Machine-learning estimates, not calculations

| Compound | Theory | Remark | Work of separation [J/m²] |
|---|---|---|---|
| Fm-3m Co2MnSn(110) on Pbcn V2C(110) | ML-estimated r2SCAN+rVV10 | - | 4.26 |
| Fm-3m KCl(110) on I-42d AgAlSe2(101) | ML-estimated r2SCAN+rVV10 | - | 0.59 |
| Ta2Ni(211) [I4/mcm] with a Pt2Ge(11-21) [P-62m] overlayer | ML-estimated r2SCAN+rVV10 | - | 4.68 |
| Ca2AsI(10-14) [R-3m] with a HgIn(11-20) [R-3m] overlayer | ML-estimated r2SCAN+rVV10 | this method failed a lab check: work of separation | 0.72 |
| YNi2(100) [Fd-3m] with a HfH2(112) [I4/mmm] overlayer | ML-estimated r2SCAN+rVV10 | - | 2.81 |
| GaGeTe(0001) [R-3m] with an AgInSe2(101) [I-42d] overlayer | ML-estimated r2SCAN+rVV10 | - | 0.22 |
| NiSb2(101) [Pnnm] with a Ca(100) [Fm-3m] overlayer | ML-estimated r2SCAN+rVV10 | - | 1.79 |
| BaTe2(101) [I4/mcm] with a BaZnOS(110) [Cmcm] overlayer | ML-estimated r2SCAN+rVV10 | - | 1 |